Output of a DFT surrogate for materials that may not exist (not calculations)

[ML-HSE06] NiFeGaO4 (Imma), (110) surface, from the bulk band edges: ionization potential = 6.3 eV
[ML-r2SCAN+rVV10 with HSE06 band edges] orthorhombic TaB(010)/orthorhombic Rb2P3(011) (remark: this method failed a lab check): electron barrier = 0.8 eV
[ML-r2SCAN with HSE06's shift] amorphous Si14Ta6As21S59 (remark: a learned potential made the glass; this method failed a lab check): estimated Tauc gap = 1.9 eV
[ML-r2SCAN] TiB2 contact on Cd2SeTe(110): interface energy = 2.1 J/m²
[ML-HSE06+SOC] Ga0.125Al0.875Sb/AlSb0.5As0.5 heterojunction, pseudomorphic on In0.625Al0.375As(001) (remark: this method failed a lab check): hole barrier from the first layer into the second = 0.5 eV
[ML-r2SCAN] monoclinic Mg5Ta2B6O17 (C2/m, #12), at 300 K: isotopically pure lattice thermal conductivity = 8 W/(m K)
[ML-r2SCAN] melt-quenched amorphous Ta28S50Te22 (remark: a learned potential made the glass): static dielectric constant = 19
[ML-HSEsol] triclinic Ca4Cu4Ga8Te15S (P1, #1): estimated band gap = 1.7 eV
[ML-r2SCAN+rVV10] 1L-ZrSe2 in contact with TiS2: unrelaxed work of separation = 0.2 J/m²
[ML-r2SCAN] Y4RuAg3 (P4/mmm): energy of formation = -0.3 eV per atom
[ML-r2SCAN+rVV10 with HSE06 band edges] cubic RbCaF3(100) with a cubic Rb2Te(110) overlayer: valence offset (film less substrate) = 5.0 eV
[ML-r2SCAN] tetragonal La3Si6N11(110) slab (P4bm, #100), from the bulk band edges: ionization potential = 3.3 eV